Machine-learning estimates for possibly hypothetical materials (not calculations):

sanmartinite (zinc tungstate), substitutional N on the O site (N_O) | ML-r2SCAN with HSE06 band edges (remark: further charges may be stable) | (0/+1) donor level above the valence band: 1.45 eV